Predictions of a model fitted to DFT for possibly hypothetical materials (not first-principles results):

| formula | symmetry | system | method | remark | ionization potential (IP) [eV] |
|---|---|---|---|---|---|
| CsSe3 | P-421m | (102) surface | ML-DFT (r2SCAN) | - | 4.4 |
| Y2TeO6 | C2/c | (10-1) surface | ML-r2SCAN+rVV10 | - | 6.8 |
| orthorhombic NdAsS(100) slab | Pnma | - | ML-DFT (r2SCAN) | 4f levels left out | 5.3 |
| Mg2SnNb2O9 | C2/c | (100) surface | ML-DFT (r2SCAN) | - | 6.5 |
| monoclinic LaBO3(010) slab | C2/c | - | ML-DFT (r2SCAN) | - | 6.0 |
| hexagonal Be3Al2C3(0001) slab | P6_3/mmc | - | ML-DFT (r2SCAN) | - | 3.6 |
| CuTe2Br | P21/c | (001) surface | ML-r2SCAN+D4 | - | 5.4 |
| monoclinic LiCu3MgSi2S7(100) slab | Cc | - | ML-DFT (r2SCAN) | - | 4.9 |
| cubic BaMgTe2(100) slab | Pa-3 | - | ML-r2SCAN+rVV10 | - | 5.3 |
| monoclinic Bi2MoO6(001) slab | C2/m | - | ML-r2SCAN+rVV10 | - | 6.8 |
| rhombohedral Sr4RuO6(11-20) slab | R-3c | - | ML-DFT (r2SCAN) | - | 2.1 |
| cubic BiF3(331) slab | Fd-3m | - | ML-DFT (r2SCAN) | - | 7.9 |